These calculated values have been blurred a little, so none is exact.

Within the approximate HSE06 + spin-orbit coupling approximation, the barrier height for holes going from GaAs to Al0.1875Ga0.8125As for the GaAs/Ga0.8125Al0.1875As heterojunction grown on GaAs0.875P0.125(110) takes the value about 0.1 eV.
With approximate HSE06 + spin-orbit coupling, the barrier height for holes going from Al0.6875Ga0.3125As to AlAs for the Ga0.3125Al0.6875As/AlAs heterojunction grown on Al0.6875Ga0.3125As(001) is 0.23 eV.
For GaAs0.6875Sb0.3125/In0.625Al0.3125Ga0.0625As on In0.875Al0.125P(001), the barrier height for holes going from GaAs0.6875Sb0.3125 to In0.625Al0.3125Ga0.0625As expected from approximate HSE06 + spin-orbit coupling is 0.7 eV.
System: the MgS/Mg0.75Cd0.25S heterojunction grown on GaAs(001); functional: approximate HSE06 + spin-orbit coupling; barrier height for holes going from MgS to Cd0.25Mg0.75S: about 0.0 eV.
With the approximate HSE06 + spin-orbit coupling functional, the barrier height for holes going from In0.6875Al0.3125As0.125Sb0.875 to In0.25Al0.75Sb for In0.6875Al0.3125As0.125Sb0.875/In0.25Al0.75Sb on In0.5Al0.5Sb(001) works out to 0.0 eV.
System: the Ge/Al0.3125In0.6875P heterojunction grown on Ge(110); functional: approximate HSE06 + spin-orbit coupling; barrier height for holes going from Ge to In0.6875Al0.3125P: 1.08 eV.
The predicted barrier height for holes going from CdSe0.875Te0.125 to CdSe for the CdTe0.125Se0.875/CdSe heterojunction grown on GaSb(001), using approximate HSE06 + spin-orbit coupling, is about 0.27 eV.
Here the barrier height for holes going from Si0.5625Ge0.4375 to Si0.90625Sn0.09375 for Si0.5625Ge0.4375/Si0.90625Sn0.09375 on Si0.5Ge0.5(110) is given by approximate HSE06 + spin-orbit coupling as about 0.02 eV.
The predicted barrier height for holes going from Cd0.25Zn0.75O to Mg0.1875Zn0.8125O for the Zn0.75Cd0.25O/Zn0.8125Mg0.1875O heterojunction grown on ZnO(0001) (remark: this method failed a lab check: barrier for holes), using approximate HSE06 + spin-orbit coupling, is 0.23 eV.
For NaTa0.75Nb0.25O3/Ba0.5Pb0.5TiO3 on Ba0.5Pb0.5TiO3(001), we find the approximate dielectric-dependent hybrid + spin-orbit coupling barrier height for holes going from NaTa0.75Nb0.25O3 to Ba0.5Pb0.5TiO3 to be about -1.1 eV.
Checked the approximate HSE06 + spin-orbit coupling barrier height for holes going from In0.0625Al0.3125Ga0.625N to AlN for the In0.0625Al0.3125Ga0.625N/AlN heterojunction grown on AlN(0001) (remark: this method failed a lab check: barrier for holes) and got about 1.01 eV.
Question: For In0.75Ga0.25As/AlSb on In0.875Al0.125As(001), what is the barrier height for holes going from In0.75Ga0.25As to AlSb in approximate HSE06 + spin-orbit coupling? Answer: about -0.4 eV.
Approximate HSE06 + spin-orbit coupling | the CdSe0.375S0.625/Zn0.5625Hg0.4375Se heterojunction grown on Hg0.4375Zn0.5625Se(001) | barrier height for holes going from CdS0.625Se0.375 to Hg0.4375Zn0.5625Se | about -0.7 eV
The barrier height for holes going from In0.875Ga0.125Sb to InAs0.5625Sb0.4375 for the Ga0.125In0.875Sb/InSb0.4375As0.5625 heterojunction grown on In0.5Al0.5Sb(001) (remark: a layer has next to no gap), according to approximate HSE06 + spin-orbit coupling, is about 0.41 eV.
In the case of In0.875Ga0.125As0.4375P0.5625/In0.9375Al0.0625P on InP(001), the barrier height for holes going from In0.875Ga0.125As0.4375P0.5625 to In0.9375Al0.0625P from approximate HSE06 + spin-orbit coupling is about 0.38 eV.
For reference, the approximate HSE06 + spin-orbit coupling barrier height for holes going from Hg0.3125Cd0.6875Se0.375Te0.625 to Cd0.3125Mg0.6875Te for the Hg0.3125Cd0.6875Se0.375Te0.625/Mg0.6875Cd0.3125Te heterojunction grown on CdTe(110) is 0.44 eV.
The entry for the GaP0.6875As0.3125/Ga0.75Al0.25P heterojunction grown on Al0.25Ga0.75P(001) records the approximate HSE06 + spin-orbit coupling barrier height for holes going from GaAs0.3125P0.6875 to Al0.25Ga0.75P as 0.38 eV.
The approximate HSE06 + spin-orbit coupling prediction for the barrier height for holes going from ZnS0.375Te0.625 to Hg0.625Zn0.375Se of ZnS0.375Te0.625/Hg0.625Zn0.375Se on InP(001) is about 0.2 eV.
